According to ML-DFT (r2SCAN), In3CoAl4 (space group P4/mmm) has an elastic constant (C66) of 34.8 GPa.

According to ML-DFT (r2SCAN), Ca3Hf5Sn2Sb6O32 (space group Pnma) has an elastic constant (C66) of 84.1 GPa.

At the ML-DFT (r2SCAN) level, TiPtAu (space group I4mm) shows an elastic constant (C66) of 129.7 GPa.

According to ML-DFT (r2SCAN), MgGa15Ru2Rh (space group P4/mmm) has an elastic constant (C66) of 47.4 GPa.

At the ML-DFT (r2SCAN) level, Sr8V3AgClO16F3 (space group P-1) shows an elastic constant (C66) of 28.8 GPa.

According to ML-DFT (r2SCAN), ZnBrIn4 (space group P4/mmm) has an elastic constant (C66) of 10.2 GPa.

At the ML-DFT (r2SCAN) level, Pt2SiAs (space group P2_1/m) shows an elastic constant (C66) of 60.1 GPa.

According to ML-DFT (r2SCAN), CrCo2Cu4 (space group Pnma) has an elastic constant (C66) of 86.9 GPa.

At the ML-DFT (r2SCAN) level, RaY2O4 (space group C2/c) shows an elastic constant (C66) of 46.4 GPa.

According to ML-r2SCAN+rVV10 and r2SCAN, Mg2ScInS5 (space group Cmc2_1) has an elastic constant (C66) of 28.0 GPa.

At the ML-r2SCAN+rVV10 level, Zr2SiAsTe2 (space group P-4m2) shows an elastic constant (C66) of 76.4 GPa.

At the ML-DFT (r2SCAN) level, CuTa2O6 (space group Pmmm) shows an elastic constant (C66) of 87.7 GPa.

At the ML-DFT (r2SCAN) level, Ba2Be3Sb2O2 (space group I4/mmm) shows an elastic constant (C66) of 69.2 GPa.

According to ML-r2SCAN+rVV10, Ba3Pa2PuAs6 (space group C2/m) has an elastic constant (C66) of 37.7 GPa.

According to ML-r2SCAN+U, Ca4ZnCoGe4O14 (space group P-4) has an elastic constant (C66) of 27.9 GPa.

According to ML-DFT (r2SCAN), MgZr3Pd4 (space group P4_2/nmc) has an elastic constant (C66) of 30.0 GPa.